Values estimated by a neural network for known or invented materials (not first-principles results).

TeNi2Al (space group Fm-3m) by ML-revTPSS → total density of states (TDOS) at EF 0.529 per eV per atom
Ba2MgScAl2 (space group P1) by ML-r2SCAN+rVV10 → total density of states (TDOS) at EF 0.63 per eV per atom